Task: estimate the ML-r2SCAN+rVV10 result for the (001) surface of Ta₅NbSn₂ (P-4m2).
Answer: workfunction 4.09 eV

Q: What does an ML model of the study of adsorption in HSE06+D4 (starting from r2SCAN's structures) give for the (10-14) surface of Cr₂CN (R-3m)?
A: The CO adsorption energy (HSE06+D4) is -1.48 eV.

Task: estimate the ML-HSE06 hybrid DFT result for RaGeS₂ (Pmm2).
Answer: estimated energy gap 1.50 eV

Q: What does ML-HSE06 with spin–orbit coupling give for the cadmium telluride/Hg₀.₅Zn₀.₀₆₂₅Mg₀.₄₃₇₅Te heterojunction, pseudomorphic on Cd₀.₅₆₂₅Mg₀.₄₃₇₅Te(001) (remark: this method failed a lab check)?
A: The Ec(Hg₀.₅Zn₀.₀₆₂₅Mg₀.₄₃₇₅Te) - Ec(CdTe) is -0.20 eV.